Machine-learning estimates, not calculations

crystal; space group; case; functional; remark; result
Al2O3; R-3c; Cd migration by the interstitial mechanism, corundum, charge 0; estimated DFT (r2SCAN); -; migration barrier 1.3 eV
gallium antimonide (GaSb); -; migration of the C(Ga)–V(Ga) pair, q=-2; estimated hybrid DFT (HSE06); -; migration barrier 2.31 eV
3C-SiC; -; migration of the Mg(Si)–V(Si) pair, q=+2; ML-DFT (r2SCAN); -; migration barrier 5.03 eV
β-Si3N4; -; Mn–H complex (Mn(i)–H(i)); ML-predicted hybrid DFT (HSE06); -; complex binding energy for Fermi level at the valence band maximum (isolated defects minus complex) -1.43 eV
rutile GeO2; -; migration of the Lu(Ge)–V(Ge) pair, q=-5; ML-estimated DFT (r2SCAN); -; migration barrier 2.83 eV
hafnium oxide (HfO2); Pca2_1, orthorhombic; Cu–Al complex (Cu(Hf)–Al(Hf)); estimated hybrid DFT (HSE06); shallow levels aren't counted; (2-/3-) defect level above the top of the valence band 2.22 eV
cadmium telluride (CdTe); -; Si interstitial migration, q=0; ML-estimated hybrid DFT (HSE06); -; migration barrier 0.6 eV
bixbyite In2O3; -; Be–As complex (Be(In)–As(O)); ML-predicted hybrid DFT (HSE06); shallow levels aren't counted; (2+/0) defect level above the top of the valence band 2.24 eV
zinc-blende GaAs; F-43m; Cd on Ga's site next to Ga on As's site; ML-hybrid DFT (HSE06); shallow levels aren't counted; (0/-) defect level above the top of the valence band 0.48 eV
tetragonal ZrO2; -; migration of the B(Zr)–V(Zr) pair, q=-5; estimated DFT (r2SCAN); -; migration barrier 2.26 eV
Si2N2O; Cmc21; F on O's site next to Mg on Si's site; estimated hybrid DFT (HSE06); -; complex binding energy for F(O)^{+} + Mg(Si)^{2-} ⇌ (F(O)-Mg(Si))^{-} (isolated defects minus complex) 3 eV
ZrSiO4; I41/amd; Be on Zr's site next to Cd on Zr's site; ML-hybrid DFT (HSE06); -; complex binding energy for Be(Zr)^{-} + Cd(Zr)^{-} ⇌ (Be(Zr)-Cd(Zr))^{2-} (isolated defects minus complex) 0.74 eV
wurtzite AlN; P63mc; Nb on Al's site next to Si on Al's site; estimated hybrid DFT (HSE06); shallow levels aren't counted; (0/-) defect level above the top of the valence band 4.97 eV
gallium nitride (GaN); -; Ta–C complex (Ta(Ga)–C(N)); ML-hybrid DFT (HSE06); shallow levels aren't counted; (+/0) defect level above the top of the valence band 3.15 eV
zircon-type HfSiO4; -; N interstitial migration, q=-1; surrogate hybrid DFT (HSE06); -; migration barrier 1.28 eV
h-BN; -; Mo–Cd complex (Mo(B)–Cd(B)); ML-estimated hybrid DFT (HSE06); -; complex binding energy for neutral pair from neutral constituents (isolated defects minus complex) 3.03 eV